crystal, symmetry, system, method, E_vac − E_VBM [eV]
Mo3O2(O2), P-1, (102) surface, ML-r²SCAN+U+rVV10, 4.22
Br2MoSe, I-42d, (110) surface, ML-r2SCAN, 5.67
ScTi2Al5PbO14, P-3, (11-20) surface, ML-r2SCAN, 6.66
TiO2 (titanium dioxide), Pm, (0 0 1) surface, ML-r²SCAN+rVV10, 8.14
Cd1 S3 Zn2, Cc, (0 1 0) surface, ML-r²SCAN+rVV10, 6.32
PbS2, Pa-3, (100) surface, ML-r²SCAN+rVV10, 4.52
MgS (magnesium sulfide), Pnma, (0 1 0) surface, ML-r²SCAN+D4, 6.19
Na1 Np1 O4, C2/m, (0 0 1) surface, ML-r²SCAN+rVV10, 6.72